Properties predicted by machine learning for materials that may not exist (not simulated directly)

With ML-DFT (r2SCAN), we obtain for MoRe deposited on ZrO2 (remark: a learned potential made the glass; this method failed a lab check) a metal gate effective work function of 4.1 eV. With ML-HSE06 + spin-orbit coupling, we obtain for ZnO/In0.125Al0.3125Ga0.5625N, coherently strained to (0001)-oriented GaN (remark: this method failed a lab check) a VBO (first layer − the second layer) of 0.2 eV. Calculations on Sr4GeRuO8 (Cmmm) with ML-r2SCAN+U and HSE06 yield an ε(0) of 17. Calculations on Y2Ag8Sn3Te6S7 (Imm2) with ML-r2SCAN+rVV10 yield a mean κ_lat at 300 K with no phonon–isotope scattering (r2SCAN phonon BTE) of 0.3 W/(m K).